In place of calculations or measurements, all entries below give a machine-learned model's estimate of what the named method would yield. Some random noise has been added.

Density functional theory with ML-HSE06 hybrid DFT puts the E$_{bind}$ (neutral defects, positive = bound) for S on C's site next to Ta on Si's site in 3C-SiC (F-43m) at 0.3 eV.
The predicted binding energy of the complex (neutral pair from neutral constituents, positive if bound) for the silver interstitial complexed with silicon-site magnesium in 4H-silicon carbide (P63mc, hexagonal), using ML-HSE06 hybrid DFT, is 5.1 eV.
We consider an adsorbed Ru atom next to the S adatom in 1L MoSe2, for which the ML-HSE06 hybrid DFT binding energy (separated minus paired, all defects neutral) is 2.2 eV.
The ML-HSE06 hybrid DFT result for the binding energy for neutral pair from neutral constituents (positive if bound) of a pair made of interstitial Pd and interstitial Hf (Pd_i–Hf_i) in cubic zinc sulfide is 1.4 eV.
The ML-HSE06 hybrid DFT binding energy (positive if they attract) (between neutral defects) for a Cu_Ga-Mo_Ga pair in GaAs is 0.2 eV.
The ML-HSE06 hybrid DFT result for the binding energy for neutral pair from neutral constituents (> 0 is attractive) of the Zn-Zr pair (Zn_i–Zr_i) in C-type Y2O3 is 1.34 eV.
The short answer is that the ML-HSE06 hybrid DFT association energy (energy released on pairing) for neutral defects for interstitial lithium neighboring interstitial vanadium in monoclinic ZrO2 is 0.7 eV.
Q: What is the ML-HSE06 hybrid DFT E_bind (neutral defects, energy cost of separating the pair) for a vacancy of O next to P on Ge's site in alpha-quartz GeO2 (P3121)? A: 0.2 eV.
The ML-HSE06 hybrid DFT value of the binding energy Eb (isolated defects minus complex) for neutral defects for the O vacancy paired with a substitutional P impurity at the O site in anatase TiO2 is 2.11 eV.
According to ML-HSE06 hybrid DFT, the complex binding energy (energy cost of separating the pair) for neutral pair from neutral constituents for Zn-site Mo paired with O-site Se in zinc(II) oxide equals about 0.13 eV.
The ML-HSE06 hybrid DFT value of the pair binding strength (energy by which the neutral pair lies below its separate neutral constituents) for 1L MoTe2 with the H-on-Mo substitution sitting right next to substitutional H on the Mo site is 1.0 eV.
We report the ML-HSE06 hybrid DFT binding energy of the complex (energy released on pairing) for neutral defects for In at the N position complexed with interstitial Mo in sinoite (Si2N2O) as 4.71 eV.
Here the pair binding energy (isolated defects minus complex) for neutral pair from neutral constituents for the B-H pair (B_i–H_Se) in ZnSe is given by ML-HSE06 hybrid DFT as 3.5 eV.
The ML-HSE06 hybrid DFT data give the binding energy (positive if they attract) (between neutral defects) for W_Ga–B_Ga in zinc-blende GaP as 0.1 eV.
Evaluating the Eb (neutral defects, energy released on pairing) for the Ge–Na complex (Ge_B–Na_B) in cubic BAs (F-43m, #216) with ML-HSE06 hybrid DFT gives 1.64 eV.
